Estimates for ideal, clean interfaces

Calculations on Cd(0001) deposited on KDyS2(10-14) with ML-predicted r²SCAN+rVV10 (remark: this method failed a lab check: work of separation) yield a separation work of 0.56 J/m².

Calculations on Nb4AlC3(0001) deposited on LaSn3(110) with ML-predicted r²SCAN+rVV10 yield a separation work of 2.81 J/m².

With ML-predicted r²SCAN+rVV10, we obtain for Pd2Si(10-10) deposited on AcH2(111) a separation work of 2.41 J/m².

With ML-predicted r²SCAN+rVV10, we obtain for KAuO2(011) deposited on Y2SiO5(20-1) a separation work of 0.79 J/m².